A fitted model's guesses for known or invented materials (not first-principles results).

## magnesium molybdenum oxide MgMo₃O₇ (space group Pmc2₁)
ML-r²SCAN+U and HSE06 results
high-frequency dielectric constant ε_∞: 6.02

## barium copper platinum oxide Ba₇CuPt₂O₁₂ (space group C2)
ML-r²SCAN and HSE06 results
high-frequency dielectric constant ε_∞: 4.33